Formula & Functional & Density [g/cm3] \\
\hline
a-Ge₄Se₈₀Si₇Te₉ & an ML model of a learned potential & 4.06 \\
a-Sr₀.₄Al₀.₂₉Si₀.₂₁Y₀.₁O₁.₄₀₅ & an ML model of a learned potential & 3.72 \\
a-As₃₂Se₈Te₆₀ & an ML model of a learned potential & 5.38 \\
a-As₃₉Se₉Si₁₂Te₄₀ & an ML model of a learned potential & 4.69 \\
a-Ga₀.₆₉Mg₀.₃₁OxNy (N/(N+O) = 0.09) & an ML model of a learned potential & 3.91 \\
amorphous Al48As28Sr24 oxide & an ML model of a learned potential & 3.54 \\
a-As₅₄S₁₃Se₃₃ & an ML model of a learned potential & 4.03 \\
a-Ga₁₂Ge₁₃S₇₅ & an ML model of a learned potential & 2.50 \\